| compound | symmetry | method | incompressibility [GPa] |
|---|---|---|---|
| monoclinic ZnNiFeGaO₅ | Pm | ML-r2SCAN+U | 184 |
| Li5Fe4Ge6O20 | P1 | ML-r2SCAN+U | 80 |